Estimates for ideal, clean interfaces

Formula; Theory; Ideal work of separation [J/m^2]
rhombohedral LaAlO₃(112̄0) on top of cubic CaF₂(110); ML-estimated r2SCAN+rVV10; 1.1
Pm-3m ScPt3(111) on R-3m Y2C(0001); ML-estimated r2SCAN+rVV10; 3.7